Neural-network predictions (not first-principles results)

When the Zn_Mg + Mg_Zn antisite pair in Mg-Zn-In compound Mg8Zn2In (No. 71) (charge: 0) is calculated with ML-r²SCAN, the energy required to interchange two atoms on nearby lattice sites is 0.27 eV. When the Cu_Ba + Ba_Cu antisite pair in BaCuO2 (barium copper oxide) (No. 5) (charge: 0) is calculated with ML-r2SCAN+U, the energy required to interchange two atoms on nearby lattice sites is 2.85 eV. When the Ge_Ni + Ni_Ge antisite pair in Ni4Ge4IrPd (No. 1) (charge: 0) is calculated with ML-r²SCAN, the energy required to interchange two atoms on nearby lattice sites is 1.77 eV. When C and V on each other's sites in CVMn (Cmcm) (charge: 0) is calculated with ML-r²SCAN, the energy required to interchange two atoms on nearby lattice sites is 7.43 eV.